Surrogate-model predictions

1. 4H-SiC, Mg_C substitution paired with Pt in place of one Si atom: surrogate HSE06 (remark: shallow levels aren't counted) +2/+1 level relative to the VBM 0.48 eV
2. monoclinic HfO2, Si on Hf's site next to Si on O's site: estimated HSE06 (remark: shallow levels aren't counted) 0/-2 level, VBM-referenced 3.58 eV
3. wurtzite gallium nitride, vanadium at an interstitial site adjacent to lutetium substituting for gallium: ML-estimated HSE06 (remark: shallow levels aren't counted) E(3+/2+) - E$_{VBM}$ 1.23 eV